Machine-learning estimates, not calculations

the Au(100) (Fm$\bar{3}$m)/Fe$_4$N(100) (Pm$\bar{3}$m) interface was studied in ML-predicted r2SCAN+rVV10, where its work of interfacial separation equals 3.9 J/m2.
Pm-3m ThTe(100) on Pm-3m NiAl(110) was studied in ML-predicted r2SCAN+rVV10, where its work of interfacial separation equals 3.23 J/m2.
Within ML-predicted r2SCAN+rVV10, the Nb$_3$Au(100) (Pm$\bar{3}$n)/TiAlN$_2$(001) (P4/mmm) [rock salt (100)] interface is found to have a work of interfacial separation of 2.96 J/m2.
the NbAs(103) (I4$_1$md)/Ti$_5$Al$_2$C$_3$(0001) (R$\bar{3}$m) interface was studied in ML-predicted r2SCAN+rVV10, where its work of interfacial separation equals 3.72 J/m2.
Within ML-predicted r2SCAN+rVV10, the TiSe(10$\bar{1}$0) (P6$_3$/mmc)/Ti(0001) (P6$_3$/mmc) interface is found to have a work of interfacial separation of 2.71 J/m2.
Within ML-predicted r2SCAN+rVV10, P-3m1 Ta2C(0001) on Pm-3m ZrRu(110) is found to have a work of interfacial separation of 5.12 J/m2.
the Nb$_2$GaC(0001) (P6$_3$/mmc)/BaCO$_3$(100) (Pnma) interface was studied in ML-predicted r2SCAN+rVV10 (remark: this method failed a lab check: work of separation), where its work of interfacial separation equals 1.5 J/m2.
the PtGe$_2$(101) (Pnnm)/PtSe$_2$(0001) (P$\bar{3}$m1) interface was studied in ML-predicted r2SCAN+rVV10, where its work of interfacial separation equals 0.78 J/m2.
Within ML-predicted r2SCAN+rVV10, Im-3m Fe(111) on Pm-3m BaNbO3(110) is found to have a work of interfacial separation of 1.95 J/m2.
Within ML-predicted r2SCAN+rVV10, the ScSb(100) (Fm$\bar{3}$m)/ScAs(100) (Fm$\bar{3}$m) interface is found to have a work of interfacial separation of 0.62 J/m2.
the BaSiN$_2$(010) (Cmce)/GeSe(001) (Pnma) interface was studied in ML-predicted r2SCAN+rVV10, where its work of interfacial separation equals 0.44 J/m2.
the Ca$_2$SnO$_4$(010) (Pbam)/RbGeI$_3$(110) (Pm$\bar{3}$m) interface was studied in ML-predicted r2SCAN+rVV10, where its work of interfacial separation equals 0.55 J/m2.
Within ML-predicted r2SCAN+rVV10, the Hf$_5$Te$_4$(110) (I4/m)/FePt(101) (P4/mmm) interface is found to have a work of interfacial separation of 2.04 J/m2.
Within ML-predicted r2SCAN+rVV10, V(110) on SrO(001) (rock salt structure) (remark: this method failed a lab check: a work of adhesion's change between two substrates) is found to have a work of separation (WoS) of 1.3 J/m2.
Within ML-predicted r2SCAN+rVV10, Fm-3m ScSe(100) on P4/mmm FePt(100) is found to have a work of interfacial separation of 2.35 J/m2.
Within ML-predicted r2SCAN+rVV10, the Ta$_2$GaC(0001) (P6$_3$/mmc)/Ir$_2$Si(010) (Pnma) interface is found to have a work of interfacial separation of 5.95 J/m2.
Within ML-predicted r2SCAN+rVV10, the BN(111)A (F$\bar{4}$3m)/Na$_3$As(0001) (P6$_3$/mmc) interface is found to have a work of interfacial separation of 1.24 J/m2.
Fd-3m LuRh2(111) on Pm-3m ThTe(111) was studied in ML-predicted r2SCAN+rVV10, where its work of interfacial separation equals 4.26 J/m2.
Within ML-predicted r2SCAN+rVV10, the Ag$_2$F(01$\bar{1}$1) (P$\bar{3}$m1)/MgTiO$_3$(10$\bar{1}$4) (R$\bar{3}$) interface (remark: this method failed a lab check: work of separation) is found to have a work of interfacial separation of 1.12 J/m2.
the ZrTe$_3$(001) (P2$_1$/m)/LiPb(01$\bar{1}$2) (R$\bar{3}$m) interface was studied in ML-predicted r2SCAN+rVV10, where its work of interfacial separation equals 0.6 J/m2.
Within ML-predicted r2SCAN+rVV10, the Na(100) (Im$\bar{3}$m)/Bi$_2$Se$_3$(0001) (R$\bar{3}$m) interface (remark: this method failed a lab check: work of separation) is found to have a work of interfacial separation of 0.79 J/m2.
the YNi$_2$(100) (Fd$\bar{3}$m)/CuI(10$\bar{1}$0) (P6$_3$mc) interface was studied in ML-predicted r2SCAN+rVV10 (remark: this method failed a lab check: work of separation), where its work of interfacial separation equals 1.82 J/m2.
Within ML-predicted r2SCAN+rVV10, Pm-3m AuZn(100) on I4/mmm MoSi2(001) is found to have a work of interfacial separation of 3.01 J/m2.
Within ML-predicted r2SCAN+rVV10, the AgAuF$_4$(100) (I4/mcm)/TlBr(100) (Pm$\bar{3}$m) interface is found to have a work of interfacial separation of 0.31 J/m2.